Surrogate-model predictions:

With ML-GGA-PBEsol, we obtain for Mn4Ag2H3Pd4C2 [C2] a heat of formation of 0.02 eV per atom. Calculations on amorphous SiO2/HfO2 with an oxide layer of 75% W and 25% B with ML-r²SCAN (remark: a learned potential made the glass; this method failed a lab check; the HfO2 is largely crystalline) yield a threshold-voltage change (ΔV_TH) of -0.209 V. Calculations on HfTiON2 [I4mm] with ML-r²SCAN yield a G of 53 GPa. With ML-r²SCAN, quasi-harmonic to first order, we obtain for V2Mn2C3 [Im-3m] an α_V/3 at room temperature (r2SCAN) of 7.8 ×10⁻⁶ K⁻¹.